# Surrogate-model predictions for materials that may not exist

| crystal | space group | case | method | result |
|---|---|---|---|---|
| cubic W2Pd3Al12Ti3 | F-43m, no. 216 | (111) surface plane | ML-DFT-r2SCAN | surface energy 1.73 J m-2 |
| orthorhombic NiAu2Zn3 | Fddd, no. 70 | (012) surface plane | ML-DFT-r2SCAN | workfunction 4.68 eV |